orthorhombic YSi(010) on an Ag2ZnPdO4(001) [I-42m] substrate by ML-r²SCAN+rVV10 with HSE06 band edges (remark: this method failed a lab check) => n-SBH 0.20 eV
Nb3V3Sn2 [#25] by ML-r2SCAN => predicted E_gap 0.00 eV
MnHfF6 [R-3] by ML-r²SCAN+U (remark: without LO-TO splitting) => top zone-centre optical mode 638 1/cm
ZnAs2 [P43212], S on As's site by ML-r²SCAN with HSE06 band edges (remark: further charges may be stable) => trap level Et − Ev (-1/0) 1.37 eV
ordered RhGe0.5Si0.5 [#51] by ML-r2SCAN => shear modulus 73 GPa
rhombohedral CaCN2(11-20) on a tetragonal AgAlSe2(101) substrate, lattice match 2 by ML-r²SCAN+rVV10 with HSE06 band edges => valence band step from AgAlSe2 to CaCN2 -0.81 eV
Cu2In2Te3S [#5], Se(i) center by an ML model of the study of a defect (r²SCAN+rVV10, against HSE06's band edges) (remark: further charges may be stable) => defect formation enthalpy at mid-gap EF under the growth conditions most favourable to the defect 1.92 eV
Li3Ga5GeRu23 [#12] by ML-r2SCAN => plasma frequency 3.23 eV
SrTa6O16 [#38], oxygen diffusion via vacancies, ion charge: -2, path: the easiest by ML-r²SCAN on a learned potential's paths => migration energy 0.79 eV
Pm-3m SrZrO3(100) on C2/m HgCdO2(100) by ML-r²SCAN+rVV10 with HSE06 band edges => valence band step from HgCdO2 to SrZrO3 0.06 eV
CrRhO3 [#63] by ML-HSE06 => predicted E_gap 2.90 eV
(110) Rb2VSe3 surface [#69], from the bulk band edges by ML-HSE06 => E_vac − E_VBM 4.61 eV
HoPa15Tl2O42 [#139] by ML-r²SCAN+U => shear modulus 74 GPa
Yb/4H-SiC(0001) Schottky junction by ML-r²SCAN with HSE06 band edges (remark: this method failed a lab check) => n-SBH 1.23 eV
(001) Ca2Pd5Ge2 surface [#123] by ML-RPBE => Ead of H using RPBE -0.16 eV
Ti2Mo2Ru5Pt4Rh7 [#225] by ML-r2SCAN => intrinsic resistivity at 300 K 20.2 micro-ohm cm
VCr2GaNiO7 [#15] by ML-HSE06 => predicted E_gap 2.92 eV
bilayer MnCoS4 by ML-r²SCAN+rVV10 (remark: this method failed a lab check) => energy per unit area required to separate the layers 0.461 J/m^2
SmCrTeO6 [#163] by ML-r2SCAN => high-frequency dielectric constant ε∞ (r2SCAN) 4.05
Tl(0001) on YTaO4(010) (M′-fergusonite structure) by ML-r²SCAN+rVV10 with HSE06 band edges => n-SBH 0.89 eV
Nb6C5 on AlSb(001) by ML-r²SCAN with HSE06 band edges (remark: this method failed a lab check) => n-SBH 0.89 eV
amorphous 47.1Al2O3–39.7SiO2–13.2ZrO2 (mol%) by ML-r²SCAN+rVV10 (remark: a learned potential made the glass) => modulus of elasticity 122 GPa
Cs2BaTi2O6 [#139] by ML-r2SCAN => B0 57 GPa
L12 TmIn3(110) on a cubic Mg2Ge(110) substrate by ML-r²SCAN+rVV10 with HSE06 band edges (remark: this method failed a lab check; 4f levels left out) => n-SBH 0.10 eV
(110) HoNi2Si2 surface [#139] by ML-r2SCAN => electron work function 4.06 eV
Ti6VIr5 [Immm] by ML-r2SCAN => predicted E_gap 0.00 eV
K3PdIn3O8 [R-3m, No. 166], samarium dopant on a palladium site by ML-HSE06 (remark: further charges may be stable; 4f levels left out) => trap level Et − Ev (-1/0) 0.68 eV
InGa2Ge3 [#156], V(Ge)^0 center, Ge-rich conditions by ML-r2SCAN => E_f 1.06 eV
Si20H18As4 [#2] by ML-r²SCAN+rVV10 => conduction-band effective mass 0.81 m₀
Hf2GeO6 [#14] by ML-r2SCAN (remark: without LO-TO splitting) => top zone-centre optical mode 817 1/cm
Ca2ZrSnO6 [R3], (0001) surface by ML-r2SCAN => γ_surf 1.12 J/m^2
Mn-doped Mo at 400 K by ML-r2SCAN => ΔG_seg at grain boundaries -0.44 eV